A fitted model's guesses for known or invented materials.

We ran ML-DFT-r2SCAN on a-In0.5Sn0.38Zr0.12O1.75 (remark: a learned potential made the glass) and found that its ε(0) is 16.4.

When a-Hf0.78Ge0.13Ta0.09O2.04 is calculated with ML-DFT-r2SCAN (remark: a learned potential made the glass), the ε(0) is 17.4.

When amorphous silicon germanium oxynitride (Ge/(Si+Ge) = 0.17, N/(N+O) = 0.12) is calculated with ML-DFT-r2SCAN (remark: a learned potential made the glass), the ε(0) is 4.63.

When amorphous C43Zn41Si16 oxide is calculated with ML-DFT-r2SCAN (remark: a learned potential made the glass), the ε(0) is 7.45.

When a-B0.8Sn0.2O1.6 is calculated with ML-DFT-r2SCAN (remark: a learned potential made the glass), the ε(0) is 5.40.

We ran ML-DFT-r2SCAN on a-La0.63Ti0.22Hf0.11Ta0.04O1.7 (remark: a learned potential made the glass) and found that its ε(0) is 24.3.

When a-Si0.65Zr0.35O2 is calculated with ML-DFT-r2SCAN (remark: a learned potential made the glass), the ε(0) is 7.6.

When amorphous aluminum zirconium calcium oxynitride (Zr/(Al+Zr+Ca) = 0.32, Ca/(Al+Zr+Ca) = 0.1, N/(N+O) = 0.17) is calculated with ML-DFT-r2SCAN (remark: a learned potential made the glass), the ε(0) is 14.3.

We ran ML-DFT-r2SCAN on amorphous Sb75Zn15Ge10 oxide (remark: a learned potential made the glass) and found that its ε(0) is 14.2.

When a-Ta0.36Hf0.32Si0.32O2.18 is calculated with ML-DFT-r2SCAN (remark: a learned potential made the glass), the ε(0) is 11.4.

We ran ML-DFT-r2SCAN on amorphous Sn58Cu32Zn10 oxide (remark: a learned potential made the glass) and found that its ε(0) is 14.7.

We ran ML-DFT-r2SCAN on a-In0.17Sb0.15Te0.68 (remark: a learned potential made the glass) and found that its ε(0) is 33.7.